Throughout this document, values are a machine-learned model's estimates of what the named functional would produce, not calculations or measurements. Some random noise has been added.

For the complex binding energy (sum of the two neutral formation energies minus that of the neutral pair) of the 1NN complex of the Ru adatom with a single S vacancy in monolayer WS2, ML-predicted HSE06 yields about 3.3 eV.
Within the ML-predicted r2SCAN approximation, the relaxed work of adhesion for Re(0001) on Pb-ended tetragonal perovskite-type PbTiO3(100) with 0.15 ML of F trapped beneath the film (remark: not checked against measurements) takes the value about 0.6 J/m2.
The ML-predicted HSE06 result for the pair binding energy (energy of the isolated neutral defects minus that of the neutral pair) of a defect pair in zinc-blende CdTe with the Te vacancy next to one Pd atom in an interstitial position is 1.4 eV.
Property: best-site segregation energy (interface minus semiconductor interior); system: the WC/Si(111) heterointerface hosting one B atom in place of a host Si atom (remark: an idealized interface); ML-predicted r2SCAN value: -0.98 eV.
The ML-predicted HSE06 result for the complex binding energy (sum of the two neutral formation energies minus that of the neutral pair) of the 1NN complex of the Re_Zn substitutional defect with Pt at an interstitial site in zinc-blende ZnSe is 1.4 eV.
The table lists the ML-predicted r2SCAN interfacial work of separation for Pt(111) deposited over N at an areal density of 9.0 nm^-2 on SiO2(001) (α-cristobalite structure) (remark: not checked against measurements) as 0.4 J/m².
In ML-predicted r2SCAN, the interface segregation energy (referenced to the dopant inside the semiconductor, negative if the best interface site attracts it) associated with a single B atom replacing Si at the Si(001) face beneath a layer of Tl (remark: an idealized interface) is -0.2 eV.
Within the ML-predicted HSE06 approximation, the binding energy (drop in energy from two distant neutral defects to one neutral pair) for the first-neighbour pair formed by a single Pt atom replacing Be and the Ta interstitial in BeO (P63mc) takes the value 3.8 eV.
We consider the N-on-Si substitution at the interface of SiGe(001) with an overlayer of Ti5Si3 (Mn5Si3 type) (remark: an idealized interface), for which the ML-predicted r2SCAN best-site segregation energy is -4.9 eV.
According to ML-predicted r2SCAN+rVV10, the relaxed work of separation (cost per unit area of detaching the film, with the impurity on the more favourable face) for the interface between Al3Sc(111) and TiSi(001) (FeB structure) containing 7.8 atoms/nm² of H (remark: this method has passed no lab check, and failed one on pairs that react) equals 1.8 J/m².
The table lists the ML-predicted HSE06 binding energy (drop in energy from two distant neutral defects to one neutral pair) for C (Fd-3m) with a single F interstitial sitting right next to Y on a host lattice site as about 2.5 eV.
